Crystal  Method  Remark  Result
film of orthorhombic Gd3NbO7(111) on tetragonal CuAlS2(101), fit 2  ML-r2SCAN+rVV10 with HSE06 band edges  4f levels left out  valence band offset Ev(Gd3NbO7) − Ev(CuAlS2) -2.4 eV
film of zircon-type TaBO4(100) on trigonal SrMg2Sb2(10-11), fit 2  ML-r2SCAN+rVV10 with HSE06 band edges  -  valence band offset Ev(TaBO4) − Ev(SrMg2Sb2) -4.6 eV